Formula & Symmetry & Method & Birefringence \\
\hline
tetragonal BeCN$_{2}$ & I$\bar{4}$2d & ML-HSE06 & 0.504 \\
rhombohedral ordered Ga$_{1.125}$Al$_{0.875}$O$_{3}$ & R3 & ML-r2SCAN & 0.013 \\
monoclinic Tb$_{2}$H$_{9}$C$_{4}$Br$_{3}$N$_{2}$ & C2/m & ML-r2SCAN & 0.080 \\
monoclinic UCa$_{2}$O$_{5}$ & C2/m & ML-r²SCAN+U, of the electrons alone, at long wavelengths & 0.136 \\
monoclinic CdCrHg$_{2}$O$_{6}$ & P2$_{1}$/c & ML-r²SCAN+U and HSE06 & 0.207 \\
rhombohedral GaLi$_{3}$N$_{2}$ & R3m & ML-HSE06 & 0.118 \\
monoclinic HfP$_{2}$O$_{7}$ & P2$_{1}$/c & ML-HSE06 & 0.024 \\
orthorhombic ZrK$_{2}$O$_{3}$ & Cmc2$_{1}$ & ML-HSE06 & 0.050 \\
triclinic HfSeS & P$\bar{1}$ & ML-HSE06 & 0.722 \\
orthorhombic BiSbSe$_{3}$ & Pnma & ML-r²SCAN and r²SCAN+rVV10 & 0.789 \\
Ba3ZnTiWO9 & P63mc & ML-r2SCAN & 0.031 \\
rhombohedral Y$_{2}$H$_{4}$Se & R$\bar{3}$m & ML-HSE06 & 0.103 \\
monoclinic KSbF$_{4}$ & C2/c & ML-r²SCAN+U and HSE06 & 0.092 \\
Sr2Sc2Se5 & C2/c & ML-HSE06 & 0.143 \\
triclinic Ag$_{2}$SrGeTe$_{3}$S & P1 & ML-HSE06 & 0.340 \\
triclinic YGd$_{3}$O$_{7}$ & P$\bar{1}$ & ML-HSE06 & 0.088 \\
tetragonal Be$_{2}$GeS$_{4}$ & I$\bar{4}$ & ML-r²SCAN and PBEsol+U & 0.025 \\
trigonal Ga$_{12}$ZnO$_{19}$ & P321 & ML-HSE06 & 0.008 \\
rhombohedral MgTeF$_{6}$ & R$\bar{3}$ & ML-HSE06 & 0.009 \\
tetragonal Ga$_{2}$SiS & I$\bar{4}$2d & ML-r²SCAN and r²SCAN+rVV10 & 0.108 \\
orthorhombic Mn$_{2}$NaI$_{3}$ & Cmcm & ML-r²SCAN and r²SCAN+rVV10 & 0.058 \\
tetragonal Ag$_{2}$Ca$_{2}$TeSeF$_{2}$ & P4mm & ML-r2SCAN & 0.232 \\
Sr2AuN & R-3m & ML-HSE06 & 0.104 \\
tetragonal Hg$_{3}$Nb$_{2}$Li$_{3}$O$_{8}$ & I4mm & ML-r2SCAN & 0.436 \\
orthorhombic GdBaOF$_{4}$ & Fdd2 & ML-HSE06 & 0.046 \\
triclinic NiSiSe$_{4}$ & P$\bar{1}$ & ML-r²SCAN+rVV10 and PBEsol+U & 1.105 \\
tetragonal InNaF$_{4}$ & P4/nmm & ML-HSE06 & 0.018 \\
monoclinic RhLi$_{3}$N$_{2}$ & P2$_{1}$/c & ML-HSE06 & 0.997 \\
rhombohedral Zn$_{2}$Gd$_{2}$Sr$_{4}$Si$_{2}$O$_{13}$ & R3m & ML-r2SCAN & 0.015 \\
Wadsley–Roth Nb$_{9}$O$_{25}$V & - & ML-HSE06 & 0.070 \\
monoclinic Fe$_{2}$Dy$_{4}$SrTe$_{4}$O$_{5}$ & Pc & ML-r²SCAN and HSE06 & 0.407 \\
triclinic Al$_{2}$Se$_{2}$IBr & P1 & ML-HSE06 & 0.097 \\